Estimated by a model fitted to DFT

Task: estimate the ML-predicted r2SCAN+rVV10 result for BaHCl(001) (P4/nmm) with a CaCl2(100) (Pnnm) overlayer.
Answer: work of separation W_sep 0.23 J m-2